ML-r2SCAN with hybrid band edges predicts that a Si$_{0.7}$Pd$_{0.3}$O$_{2}$/Si gate stack (remark: a learned potential made the glass; this method failed a lab check) has an electron barrier of 1.48 eV.